Surrogate-model predictions

Compound	Theory	Remark	Result
Mn2Au(103)/In2Ge2O7(010) stack	ML-predicted r2SCAN+rVV10	this method failed a lab check: work of separation	work per unit area to separate the interface into two free surfaces 1.9 J/m2
Al(111) bonded to Pd-terminated delafossite-structured PdCoO2(0001)	ML-predicted r2SCAN+rVV10	this method has passed no lab check, and failed one on pairs that react	reversible work per unit area to separate the interface into two free surfaces 5.3 J/m2
Pnnm PtGe2(101) on P42/mnm RuO2(100)	ML-predicted r2SCAN+rVV10	-	work per unit area to separate the interface into two free surfaces 1.4 J/m2
TbNiSb(100)/MgB4(101) stack	ML-predicted r2SCAN+rVV10	-	work per unit area to separate the interface into two free surfaces 2.2 J/m2